Surrogate-model predictions

{"compound": "Y2O3", "space_group": "Ia-3", "system": "Co migration by the interstitial mechanism, bixbyite, charge 0", "method": "surrogate HSE06", "migration barrier [eV]": 0.85}
{"compound": "corundum alumina", "space_group": "No. 167", "system": "W–vacancy pair moving on the Al sublattice, charge state 0", "method": "estimated r²SCAN", "migration barrier [eV]": 2.93}
{"compound": "bixbyite indium oxide", "space_group": "No. 206", "system": "C_i migration, charge state 0", "method": "estimated r²SCAN", "migration barrier [eV]": 2.18}
{"compound": "hexagonal lanthanum oxide", "space_group": "No. 164", "system": "Pd_i migration, charge state +2", "method": "surrogate r²SCAN", "migration barrier [eV]": 1.5}
{"compound": "fcc rhodium", "space_group": "No. 225", "system": "Pt–vacancy pair moving on the Rh sublattice", "method": "ML-predicted r²SCAN", "migration barrier [eV]": 1.91}
{"compound": "TiC", "space_group": "Fm-3m", "system": "I migration by the vacancy mechanism, rock-salt, on Ti's site, paired with a vacancy of Ti", "method": "ML-estimated r²SCAN", "migration barrier [eV]": 4.85}
{"compound": "rhombohedral lanthanum aluminate", "space_group": "No. 167", "system": "Zr_i migration, charge state +4", "method": "surrogate r²SCAN", "migration barrier [eV]": 2.89}
{"compound": "fluorite-type calcium fluoride", "space_group": "No. 225", "system": "N_i migration, charge state +3", "method": "ML-predicted r²SCAN", "migration barrier [eV]": 1.03}
{"compound": "hexagonal boron nitride", "space_group": "No. 194", "system": "Be_i migration, charge state 0", "method": "estimated r²SCAN", "migration barrier [eV]": 0.27}
{"compound": "zircon-type hafnium silicate", "space_group": "No. 141", "system": "Ni_i migration, charge state +1", "method": "estimated r²SCAN", "migration barrier [eV]": 0.43}
{"compound": "3C-silicon carbide", "space_group": "No. 216", "system": "In–vacancy pair moving on the C sublattice, charge state -2", "method": "ML-predicted r²SCAN", "migration barrier [eV]": 5.16}
{"compound": "garnet YAG", "space_group": "No. 230", "system": "Zr_i migration, charge state +4", "method": "surrogate HSE06", "migration barrier [eV]": 1.65}
{"compound": "zincblende gallium phosphide", "space_group": "No. 216", "system": "As_i migration, charge state +1", "method": "ML-r²SCAN", "migration barrier [eV]": 0.6}
{"compound": "bixbyite scandium oxide", "space_group": "No. 206", "system": "Pt_i migration, charge state +2", "method": "estimated r²SCAN", "migration barrier [eV]": 1.77}
{"compound": "zincblende gallium antimonide", "space_group": "No. 216", "system": "W_i migration, charge state +1", "method": "estimated r²SCAN", "migration barrier [eV]": 1.09}
{"compound": "zincblende gallium arsenide", "space_group": "No. 216", "system": "F_i migration, charge state +1", "method": "ML-r²SCAN", "migration barrier [eV]": 1.28}
{"compound": "bulk 2H-tungsten disulfide", "space_group": "No. 194", "system": "Re_i migration, charge state +1", "method": "ML-r²SCAN", "migration barrier [eV]": 1.27}
{"compound": "rutile germanium dioxide", "space_group": "No. 136", "system": "N_i migration, charge state +3", "method": "surrogate r²SCAN", "migration barrier [eV]": 1.27}
{"compound": "wurtzite beryllium oxide", "space_group": "No. 186", "system": "Mo–vacancy pair moving on the Be sublattice, charge state 0", "method": "ML-predicted r²SCAN", "migration barrier [eV]": 2.79}
{"compound": "tetragonal tin monoxide", "space_group": "No. 129", "system": "Si_i migration, charge state +4", "method": "estimated r²SCAN", "migration barrier [eV]": 1.34}
{"compound": "zircon-type ZrSiO4", "space_group": "No. 141", "system": "S_i migration, charge state +2", "method": "surrogate HSE06", "migration barrier [eV]": 1.42}
{"compound": "zincblende boron arsenide", "space_group": "No. 216", "system": "Zr_i migration, charge state +4", "method": "surrogate r²SCAN", "migration barrier [eV]": 2.72}
{"compound": "wurtzite gallium nitride", "space_group": "No. 186", "system": "Zr_i migration, charge state +3", "method": "estimated r²SCAN", "migration barrier [eV]": 1.56}
{"compound": "tetragonal zirconia", "space_group": "No. 137", "system": "Sn_i migration, charge state +2", "method": "ML-estimated HSE06", "migration barrier [eV]": 1.78}
{"compound": "rutile tin dioxide", "space_group": "No. 136", "system": "S_i migration, charge state -2", "method": "ML-HSE06", "migration barrier [eV]": 0.48}
{"compound": "diamond-cubic germanium", "space_group": "No. 227", "system": "Ni–vacancy pair moving on the Ge sublattice, charge state 0", "method": "surrogate r²SCAN", "migration barrier [eV]": 1.13}
{"compound": "bcc niobium", "space_group": "No. 229", "system": "P–vacancy pair moving on the Nb sublattice", "method": "ML-r²SCAN", "migration barrier [eV]": 1.1}
{"compound": "HfO2", "space_group": "P21/c", "system": "C migration by the interstitial mechanism, monoclinic, charge 0", "method": "surrogate r²SCAN", "migration barrier [eV]": 2.23}
{"compound": "α-quartz silica", "space_group": "No. 154", "system": "H_i migration, charge state -1", "method": "surrogate r²SCAN", "migration barrier [eV]": 0.7}
{"compound": "β-gallium oxide", "space_group": "No. 12", "system": "Pd_i migration, charge state +2", "method": "ML-predicted r²SCAN", "migration barrier [eV]": 0.78}
{"compound": "fcc copper", "space_group": "No. 225", "system": "O–vacancy pair moving on the Cu sublattice", "method": "estimated r²SCAN", "migration barrier [eV]": 0.66}
{"compound": "zincblende zinc selenide", "space_group": "No. 216", "system": "Mo–vacancy pair moving on the Zn sublattice, charge state 0", "method": "ML-estimated r²SCAN", "migration barrier [eV]": 1.74}